Machine-learning estimates, not calculations

Task: estimate the surrogate r2SCAN+rVV10 result for a tetragonal FePd(001)/face-centered cubic Pd(111) stack.
Answer: work of separation 4.5 J/m²

Q: What does surrogate r2SCAN+rVV10 give for a 4H-CdBr2(0001)/hexagonal K3As(0001) stack?
A: The work of separation is 0.3 J/m².